# Surrogate-model predictions for possibly hypothetical materials (not first-principles results)

[ML-DFT-r2SCAN] rhombohedral Sn₈BN₅ [R3̄m, #166]: L* = 72.5
[ML-DFT-r2SCAN] orthorhombic Ga₂Zn₂AlZr₂Si [Cmcm, #63]: L* = 78.2
[ML-DFT-r2SCAN] orthorhombic Sn₄Mg₃La₂ [Cmce, #64]: L* = 80.3
[ML-DFT-r2SCAN] tetragonal Co₄CaSr₂As₃ [P4̄m2, #115]: L* = 72.7